Output of a DFT surrogate for possibly hypothetical materials (not simulated directly)

## Sc3Cu2B [P4/mmm]
ML-DFT (r2SCAN) results
mean imaginary part of the interband dielectric function from 800 to 2500 nm: 24.6

## TiRh2 [P63/mmc]
ML-DFT (r2SCAN) results
mean imaginary part of the interband dielectric function from 800 to 2500 nm: 40.4

## Ba2InO4 [I4/mmm]
ML-DFT (r2SCAN) results
mean imaginary part of the interband dielectric function from 800 to 2500 nm: 6.4

## Cu2Pt3Ge [P-3m1]
ML-DFT (r2SCAN) results
mean imaginary part of the interband dielectric function from 800 to 2500 nm: 27.7

## Hf4Ti6GaN3 [R-3m]
ML-DFT (r2SCAN) results
mean imaginary part of the interband dielectric function from 800 to 2500 nm: 33.8

## V3Fe2Ni2MoRh2 [R3m]
ML-DFT (r2SCAN) results
mean imaginary part of the interband dielectric function from 800 to 2500 nm: 59.9

## Rb2FeN [P4/mmm]
ML-r2SCAN+rVV10 results
mean imaginary part of the interband dielectric function from 800 to 2500 nm: 5.6

## BiY2Se3 [Immm]
ML-DFT (r2SCAN) results
mean imaginary part of the interband dielectric function from 800 to 2500 nm: 2.8

## MgHf3Cr2 [P4/mmm]
ML-DFT (r2SCAN) results
mean imaginary part of the interband dielectric function from 800 to 2500 nm: 29.6

## Ca8Mg2Ta [C2/m]
ML-DFT (r2SCAN) results
mean imaginary part of the interband dielectric function from 800 to 2500 nm: 35.5

## Sr3Mg5InPd2Au [P1]
ML-DFT (r2SCAN) results
mean imaginary part of the interband dielectric function from 800 to 2500 nm: 40.6

## MgKBi2 [P4/mmm]
ML-r2SCAN+rVV10 results
mean imaginary part of the interband dielectric function from 800 to 2500 nm: 2.5